Q: What does ML-r²SCAN give for Al2AgSc3 in P-3m1, no. 164?
A: The daylight transmission at 10 nm thickness is 25.4 %.

Q: What does ML-r²SCAN give for TiNiAs2 in P4/nmm?
A: The daylight transmission at 10 nm thickness is 19.6 %.

Task: estimate the ML-r²SCAN result for Ru5Mo in F-43m, no. 216.
Answer: daylight transmission at 10 nm thickness 7.02 %

Task: estimate the ML-r²SCAN result for PtAs2 (platinum diarsenide) in Pnnm, no. 58.
Answer: daylight transmission at 10 nm thickness 16.8 %

Task: estimate the ML-r²SCAN result for Cu3Ir2Bi4 in I-4m2, no. 119.
Answer: daylight transmission at 10 nm thickness 21.8 %

Task: estimate the ML-r²SCAN result for SnPt5Mg4 in P4/mmm, no. 123.
Answer: daylight transmission at 10 nm thickness 28.3 %

Q: What does ML-r²SCAN give for Sn8Ca3Ba in R-3m, no. 166?
A: The daylight transmission at 10 nm thickness is 19.5 %.

Task: estimate the ML-r²SCAN result for NbVGaNiIr in R-3m.
Answer: daylight transmission at 10 nm thickness 15.6 %

Task: estimate the ML-r²SCAN result for Sc2Nb4Si5 in P2/m, no. 10.
Answer: daylight transmission at 10 nm thickness 22.2 %

Task: estimate the ML-r²SCAN result for Zr2S in P63/mmc.
Answer: daylight transmission at 10 nm thickness 24.3 %

Task: estimate the ML-r²SCAN result for GaIn3RhSr in Pmma, no. 51.
Answer: daylight transmission at 10 nm thickness 15.7 %

Task: estimate the ML-r²SCAN result for Sc24Y16B10C15 in C2/m, no. 12.
Answer: daylight transmission at 10 nm thickness 36.6 %